1. Ca4Ir2O9 (space group C2/m), Ca and Ir on each other's sites, charge: 0: ML-r2SCAN energy to exchange two nearby atoms 2.97 eV
2. Ca3Sc2Ti3O12 (space group Ia-3d), Ca and Sc on each other's sites, charge: 0: ML-r2SCAN energy to exchange two nearby atoms 1.67 eV
3. Sc3Mg2Ga9 (space group #71), one gallium and one magnesium atom with their lattice sites swapped, charge: 0: ML-r2SCAN energy to exchange two nearby atoms 0.43 eV
4. TiMn6Sn6 (space group #191), one tin and one manganese atom with their lattice sites swapped, charge: 0: ML-r2SCAN energy to exchange two nearby atoms 1.27 eV
5. Ti3Ni (space group #223), one nickel and one titanium atom with their lattice sites swapped, charge: 0: ML-r2SCAN energy to exchange two nearby atoms 0.84 eV
6. MgMn2O4 (space group #88), one magnesium and one manganese atom with their lattice sites swapped, charge: 0: ML-r2SCAN+U energy to exchange two nearby atoms 0.66 eV
7. Fr2PtS2 (space group #71), one francium and one platinum atom with their lattice sites swapped, charge: 0: ML-r2SCAN+rVV10 energy to exchange two nearby atoms 3.86 eV
8. LuPO3 (space group #62), one lutetium and one phosphorus atom with their lattice sites swapped, charge: 0: ML-r2SCAN+U energy to exchange two nearby atoms 3.71 eV
9. Ho2GeO5 (space group #62), one holmium and one germanium atom with their lattice sites swapped, charge: 0: ML-r2SCAN energy to exchange two nearby atoms 3.66 eV
10. Ba2La2Si2Ag2BiO12 (space group #129), one silver and one lanthanum atom with their lattice sites swapped, charge: 0: ML-r2SCAN energy to exchange two nearby atoms 1.68 eV
11. Ni2Zn11 (space group I-43m), Ni and Zn on each other's sites, charge: 0: ML-r2SCAN energy to exchange two nearby atoms 0.24 eV
12. Fe2ScIn (space group #216), one scandium and one iron atom with their lattice sites swapped, charge: 0: ML-r2SCAN energy to exchange two nearby atoms 0.57 eV
13. Sr6V7GeB7 (space group Pnma), B and V on each other's sites, charge: 0: ML-r2SCAN energy to exchange two nearby atoms 2.70 eV
14. Pr2AlGe6 (space group #12), one praseodymium and one aluminum atom with their lattice sites swapped, charge: 0: ML-r2SCAN energy to exchange two nearby atoms 2.52 eV
15. HfTiSb2 (space group P-3m1), Sb and Ti on each other's sites, charge: 0: ML-r2SCAN+rVV10 energy to exchange two nearby atoms 4.41 eV
16. YCoF7 (space group #14), one cobalt and one yttrium atom with their lattice sites swapped, charge: 0: ML-r2SCAN+U energy to exchange two nearby atoms 3.16 eV